Approximate values from a learned model for materials that may not exist.

monoclinic Sr₆Sb₂AsN (P2₁/c, No. 14) by ML-r²SCAN+rVV10 -> VB1–VB2 splitting 0.001 eV